Estimated by a model fitted to DFT

compound  space group  system  functional  result
4H-SiC  P63mc  S_C-Sb_C complex  ML-predicted HSE06  defect-pair binding energy for S_C(0) + Sb_C(+1) + e⁻ → S_C–Sb_C(0) 0.07 eV
monoclinic HfO2  -  nearest-neighbor pair of a La atom occupying a Hf site and a Be atom occupying a Hf site  estimated HSE06  pair binding energy at total charge -3 0.28 eV
beta-Si3N4  -  nearest-neighbour pair of Sn substituting for Si and a single Zr atom replacing Si  ML-estimated HSE06  fixed-charge binding energy for Sn_Si(0) + Zr_Si(0) → Sn_Si–Zr_Si(0) -0.09 eV
wurtzite AlN  P63mc  single Al vacancy and a single C interstitial side by side  ML-predicted HSE06  association energy for v_Al(0) + C_i(+1) → v_Al–C_i(+1) 5.99 eV